Neural-network predictions (not simulated directly):

ML-DFT-HSE06 run on BiMn2BaP (space group I4mm, tetragonal) finished: predicted bandgap = 0.65 eV
ML-r2SCAN+rVV10 run on Rb3PSeO3 (space group R3c, rhombohedral) finished: predicted bandgap = 3.76 eV
ML-r2SCAN+rVV10 run on amorphous La0.53Zr0.34Ge0.13O1.735 (remark: a learned potential made the glass) finished: Young's modulus E = 95 GPa
an ML model of a learned potential run on amorphous S0.75Ge0.25 finished: specific mass = 2.27 g/cc